Estimated by a model fitted to DFT

Q: What does surrogate r2SCAN+rVV10 give for palladium(111) on top of zirconium monosilicide (111) (remark: this method has passed no lab check, and failed one on pairs that react)?
A: The work of separation is 4.06 J/m².

Q: What does surrogate r2SCAN+rVV10 give for Pnnm Pd2B(101) on R-3m LiPb(01-12)?
A: The work of separation is 1.91 J/m².